Neural-network predictions:

When Ni at the Zn position (Ni(Zn)) in S2 Se1 Zn3 [Cc] (defect formation energy minimized over growth conditions) is calculated with ML-r²SCAN with HSE06 band edges (remark: further charges may be stable), the energy of defect formation with the Fermi level at the gap centre is 0.44 eV.